Properties predicted by machine learning for real and hypothetical materials.

ML-HSE06 + SOC run on junction between GaAs0.5Sb0.5 and In0.4375Al0.5625As0.875P0.125 (substrate: InP(001)) (remark: this method failed a lab check) finished: hole barrier from the first layer into the second = 0.72 eV